{"compound": "As1 Cr1 Hg1 O6", "space_group": "P42nm, tetragonal", "method": "ML-r2SCAN+U", "minimum lattice thermal conductivity [W/(m K)]": 1.41}
{"compound": "Al1 Au2 Pd1", "space_group": "I4/mcm, tetragonal", "method": "ML-r2SCAN", "remark": "probably metallic, and in good metals electrons carry most of the heat", "minimum lattice thermal conductivity [W/(m K)]": 0.608}
{"compound": "W1 Zn1", "space_group": "Cmmm, orthorhombic", "method": "ML-r2SCAN", "remark": "probably metallic, and in good metals electrons carry most of the heat", "minimum lattice thermal conductivity [W/(m K)]": 0.89}
{"compound": "Ca1 Os12 Pd2 Sn1 Sr2", "space_group": "I4/mmm, tetragonal", "method": "ML-r2SCAN", "remark": "probably metallic, and in good metals electrons carry most of the heat", "minimum lattice thermal conductivity [W/(m K)]": 0.700}
{"compound": "MgAuAl4Ge2", "space_group": "R-3m", "method": "ML-r2SCAN", "remark": "probably metallic, and in good metals electrons carry most of the heat", "minimum lattice thermal conductivity [W/(m K)]": 0.832}
{"compound": "ZrCoNiCd", "space_group": "F-43m", "method": "ML-r2SCAN", "remark": "probably metallic, and in good metals electrons carry most of the heat", "minimum lattice thermal conductivity [W/(m K)]": 0.96}
{"compound": "Ba2 Ca1 Pd2", "space_group": "P4/mbm, tetragonal", "method": "ML-r2SCAN", "remark": "probably metallic, and in good metals electrons carry most of the heat", "minimum lattice thermal conductivity [W/(m K)]": 0.353}
{"compound": "Al6 La1 Ni1", "space_group": "P4/mmm, tetragonal", "method": "ML-r2SCAN", "remark": "probably metallic, and in good metals electrons carry most of the heat", "minimum lattice thermal conductivity [W/(m K)]": 1.16}
{"compound": "Hf1 O7 Ta2", "space_group": "P212121, orthorhombic", "method": "ML-r2SCAN+rVV10", "minimum lattice thermal conductivity [W/(m K)]": 1.16}
{"compound": "Zn5Al2S8", "space_group": "I-4m2", "method": "ML-r2SCAN", "minimum lattice thermal conductivity [W/(m K)]": 0.88}
{"compound": "Co2 Pa1 Zn1", "space_group": "Fm-3m, cubic", "method": "ML-r2SCAN", "remark": "probably metallic, and in good metals electrons carry most of the heat", "minimum lattice thermal conductivity [W/(m K)]": 0.723}
{"compound": "Mn1 N2 Sr1", "space_group": "Pmmn, orthorhombic", "method": "ML-r2SCAN", "remark": "probably metallic, and in good metals electrons carry most of the heat", "minimum lattice thermal conductivity [W/(m K)]": 1.04}
{"compound": "Sc3 Sn2 Zn1", "space_group": "P4/mmm, tetragonal", "method": "ML-r2SCAN", "remark": "probably metallic, and in good metals electrons carry most of the heat", "minimum lattice thermal conductivity [W/(m K)]": 0.718}
{"compound": "Sc4 Y1 Zr1", "space_group": "Amm2, orthorhombic", "method": "ML-r2SCAN", "remark": "probably metallic, and in good metals electrons carry most of the heat", "minimum lattice thermal conductivity [W/(m K)]": 0.695}
{"compound": "Mn1 Ru3 Ti4", "space_group": "P4/mmm, tetragonal", "method": "ML-r2SCAN", "remark": "probably metallic, and in good metals electrons carry most of the heat", "minimum lattice thermal conductivity [W/(m K)]": 1.28}
{"compound": "MgPd2Sn2", "space_group": "Pmmn", "method": "ML-r2SCAN", "remark": "probably metallic, and in good metals electrons carry most of the heat", "minimum lattice thermal conductivity [W/(m K)]": 0.655}